# Machine-learning estimates

Task: estimate the ML-r2SCAN+rVV10 result for cesium cadmium zinc oxide (Cs2CdZn5O7) in Pmn21.
Answer: electron band mass 0.261 mₑ

Q: What does ML-r2SCAN and r2SCAN+rVV10 give for Li2Hg2Sb8Te14Se in P42/mnm?
A: The static dielectric constant is 123.

Task: estimate the ML model of a dielectric-dependent hybrid + spin-orbit coupling result for Sr0.5Pb0.5HfO3/Ba0.5Ca0.5Sn0.25Ge0.75O3 on BaSn0.5Ge0.5O3(001) (remark: this method failed a lab check).
Answer: conduction-band edge of Ba0.5Ca0.5Sn0.25Ge0.75O3 above that of Sr0.5Pb0.5HfO3 -2.62 eV

Q: What does ML-r2SCAN+rVV10 with HSE06 band edges give for a film of ScS(100) on BaO2(001) (remark: this method failed a lab check)?
A: The n-type Schottky barrier is 1.35 eV.

Q: What does ML-r2SCAN+rVV10 with HSE06 band edges give for the MgCl2(0001)/Ca2Nb2O7(110) heterointerface?
A: The valence-band edge of MgCl2 above that of Ca2Nb2O7 is -3.35 eV.

Q: What does ML-r2SCAN+rVV10 give for P63/mmc MoS2(0001) on R3m Sb2TeSe2(0001) (remark: this method failed a lab check)?
A: The interfacial work of separation is 0.28 J/m2.

Task: estimate the ML model of the study of a defect (r2SCAN, against HSE06's band edges) result for magnesium in an interstitial position (Mg_{i}) in platinum sulfide (PtS) in P42/m (remark: further charges may be stable).
Answer: E_form (mid-gap Fermi level, growth conditions favoring the defect) 2.13 eV

Task: estimate the ML-r2SCAN+rVV10 result for melt-quenched amorphous Ge30As16Se54 (remark: a learned potential made the glass).
Answer: formation energy -0.13 eV atom⁻¹

Q: What does ML-r²SCAN give for the Sc-In-Rh-Au compound Sc4In12Rh3Au5 in Amm2?
A: The plasma frequency is 3.30 eV.

Q: What does an ML model of a dielectric-dependent hybrid + spin-orbit coupling give for BiAlO3/LaGaO3 on BaTiO3(001) (remark: this method failed a lab check)?
A: The conduction-band edge of LaGaO3 above that of BiAlO3 is 2.04 eV.

Q: What does ML-r2SCAN+rVV10 with HSE06 band edges give for P63mc ZnS(10-10) [4H polytype] on P42/mnm MgF2(100)?
A: The valence-band edge of ZnS above that of MgF2 is 4.94 eV.

Task: estimate the ML model of a dielectric-dependent hybrid + spin-orbit coupling result for the interface of β-(AlxGa1−x)2O3 (x = 0.25) with β-Al0.25In0.25Ga1.5O3, coherently strained to (001)-oriented β-Al0.5Ga1.5O3 (remark: this method failed a lab check).
Answer: valence-band edge of β-Al0.5Ga1.5O3 above that of β-Al0.25In0.25Ga1.5O3 -0.02 eV

Q: What does an ML model of the study of a defect (r2SCAN, against HSE06's band edges) give for interstitial H in Be2Sn2AsP3 in C2 (remark: further charges may be stable)?
A: The E_form (mid-gap Fermi level, growth conditions favoring the defect) is 1.79 eV.

Q: What does ML-r²SCAN give for radium hafnium neptunium fluoride (RaHfNpF10) in Pnnm?
A: The electron band mass is 33 mₑ.

Task: estimate the ML-r2SCAN+rVV10 result for the TiSi(210)/NiAl(110) interface (remark: this method failed a lab check).
Answer: interfacial work of separation 2.80 J/m2

Task: estimate the ML-r²SCAN result for barium gold gallium germanide (Ba2Au4GaGe3) in P-4m2.
Answer: plasma frequency 4.60 eV

Task: estimate the ML-r²SCAN result for the (01-12) face of silver iron oxide (AgFeO2) in R-3m.
Answer: E_surf 0.72 J/m2

Q: What does ML-r2SCAN+rVV10 give for the (0001) face of sodium telluride (NaTe) in P63/mmc?
A: The ionization energy is 3.57 eV.

Q: What does an ML model of a dielectric-dependent hybrid + spin-orbit coupling give for the interface of β-AlGaO3 with β-(AlxGa1−x)2O3 (x = 0.375), coherently strained to (−201)-oriented β-Al0.5Ga1.5O3 (remark: this method failed a lab check)?
A: The valence-band edge of β-AlGaO3 above that of β-Al0.75Ga1.25O3 is -0.07 eV.

Task: estimate the ML-r2SCAN+rVV10 with HSE06 band edges result for ML MoS2 contacted by Mo(111) (remark: this method failed a lab check).
Answer: n-type Schottky barrier 0.72 eV

Task: estimate the ML-HSE result for the (0001) face of BaInIO6 in P312 (from the bulk band edges).
Answer: ionization energy 5.49 eV

Q: What does ML-r2SCAN with HSE06 band edges give for Cu on Al's site in Li5AlO4 in Pbca (in the growth that favours it most) (remark: further charges may be stable)?
A: The formation energy ΔEf with the Fermi level at the center of the bandgap is 0.91 eV.

Q: What does ML-r2SCAN+rVV10 give for barium copper telluride (BaCu4Te2) in Cmmm?
A: The plasma frequency is 3.38 eV.

Q: What does ML-GGA-PBEsol give for the (023) face of Y-Rh-Sn compound Y3RhSn in Cmcm?
A: The electron work function is 3.30 eV.

Task: estimate the ML model of a dielectric-dependent hybrid + spin-orbit coupling result for the interface of K0.5Na0.5Ta0.75Nb0.25O3 with K0.5Na0.5Nb0.5Sb0.5O3, coherently strained to (001)-oriented KNbO3 (remark: this method failed a lab check).
Answer: conduction-band edge of K0.5Na0.5Nb0.5Sb0.5O3 above that of K0.5Na0.5Ta0.75Nb0.25O3 0.61 eV

Task: estimate the ML-r2SCAN with HSE06 band edges result for hydrogen in an interstitial position (H_{i}) in dolomite-type CaSn(BO3)2 (at the defect's most favorable μ limit) (remark: further charges may be stable).
Answer: formation energy ΔEf with the Fermi level at the center of the bandgap 1.04 eV

Q: What does ML-r2SCAN+rVV10 with HSE06 band edges give for ML PtTe2 contacted by Pd(110) (remark: this method failed a lab check)?
A: The n-type Schottky barrier is 1.04 eV.

Q: What does ML-r²SCAN give for ZrO2 covered by Mo3Hf, with 7 interfacial O atoms per nm² (remark: a learned potential made the glass; this method failed a lab check)?
A: The effective work function of the metal on the dielectric is 4.01 eV.

Task: estimate the ML-LDA result for calcium platinum arsenide (CaPt5As) in P4/mmm.
Answer: bulk modulus B 203 GPa

Task: estimate the ML-r2SCAN+rVV10 result for monolayer MoS2 on Bi(01-12).
Answer: energy per unit area to separate the interface into unrelaxed slabs 0.36 J/m2

Q: What does ML-r²SCAN give for amorphous Ge57S20Se23 (remark: a learned potential made the glass)?
A: The static relative permittivity is 20.1.

Q: What does ML-r2SCAN with HSE06 band edges give for LaPt5 on AlN(000-1) (remark: this method failed a lab check)?
A: The n-type Schottky barrier is 3.62 eV.